Machine-learning estimates, not calculations

Calculations on interstitial chlorine (Cl_i) diffusion in tetragonal strontium titanium oxide (I4/mcm, tetragonal) (triply positive) with estimated r²SCAN yield a migration barrier of 1.52 eV. With ML-predicted r²SCAN, we obtain for interstitial chromium (Cr_i) diffusion in garnet Y3Al5O12 (Ia-3d, cubic) (triply positive) a migration barrier of 1.14 eV. With ML-estimated HSE, we obtain for yttrium on the cadmium site next to a vacancy on the cadmium sublattice in zinc blende cadmium(II) telluride (F-43m, cubic) a binding energy (positive if they attract) (between neutral defects) of 1.33 eV. With ML-estimated HSE, we obtain for phosphorus on the oxygen site next to the copper interstitial in m-hafnium dioxide a binding energy (positive if they attract) (Fermi level at the host's own trapped hole's level) of -3.37 eV.